Estimated by a model fitted to DFT

ML-predicted HSE06 run on SiC (P63mc), interstitial W in charge state +2, 4H finished: migration barrier = 2.63 eV
ML-HSE06 run on rock-salt MgO, B_Mg substitution next to S substituting for O finished: complex binding energy for total charge 0 = 1.5 eV
estimated HSE06 run on HfO2 (Pca21), Mo_Hf-V_Hf complex finished: complex binding energy, Mo_Hf(+2) + v_Hf(-1) → Mo_Hf–v_Hf(+1) = 0.78 eV
surrogate HSE06 run on wurtzite GaN, O-on-N substitution next to Mo at a site normally held by Ga finished: pair binding energy for a Fermi level at the valence band's top = -2.07 eV
ML-estimated r2SCAN run on C (Fd-3m), migration of interstitial Bi, diamond-cubic, charge -1 finished: migration barrier = 6.09 eV
surrogate HSE06 run on hexagonal La2O3 (P-3m1), hafnium in place of one lanthanum atom next to interstitial copper finished: binding energy (attraction positive) for Hf_La(+1) + Cu_i(-1) → Hf_La–Cu_i(0) = 0.73 eV
ML-HSE run on 2H-MoS2 (P63/mmc), interstitial H next to interstitial vanadium (V, which isn't a vacancy) (remark: shallow levels aren't counted) finished: transition level above valence band (+1/0) = 1.05 eV
ML-predicted HSE06 run on litharge-type SnO, W_int [0] finished: migration barrier = 1.49 eV